Machine-learning estimates, not calculations

According to ML-estimated HSE06, a pair made of a Be interstitial and Ti-site Ga in anatase (titanium dioxide) has an E_bind (positive = bound) for Ga(Ti)[1-] + Be(i)[2+] → (Ga(Ti)-Be(i))[1+] of 0.42 eV.